Machine-learning estimates, not calculations

crystal  theory  remark  W_sep [J/m^2]
β-Ta₂N(11-2-1)/orthorhombic PbO(100)  ML-predicted r2SCAN+rVV10  this method failed a lab check: work of separation  0.83
cubic TbHg(111)/hexagonal Hf₃Al₃C₅(0001)  ML-predicted r2SCAN+rVV10  -  2.49
Cr(110) bonded to Si-terminated Mo₃Si(110)  ML-predicted r2SCAN+rVV10  this method has passed no lab check, and failed one on pairs that react  4.29
Sr(111) bonded to W₅Si₃(101)  ML-predicted r2SCAN+rVV10  this method has passed no lab check, and failed one on pairs that react  2.28
tetragonal TmOI(001)/rhombohedral RbNdS₂(10-14)  ML-predicted r2SCAN+rVV10  -  0.35
P63/mmc Hf3Al3C5(0001) on I4/mmm In(101)  ML-predicted r2SCAN+rVV10  -  2.02
cubic KZnF₃(100)/monoclinic Ba₂ZnO₃(001)  ML-predicted r2SCAN+rVV10  -  1.46
hexagonal TaB₂(10-11)/orthorhombic Ba₂ZnBi₂(011)  ML-predicted r2SCAN+rVV10  this method failed a lab check: work of separation  1.33